Estimated by a model fitted to DFT

Formula; Functional; Work per unit area to separate the interface into two free surfaces [J m-2]
cubic MgAg(110)/body-centered cubic Ra(110) junction; estimated r2SCAN+rVV10; 1.14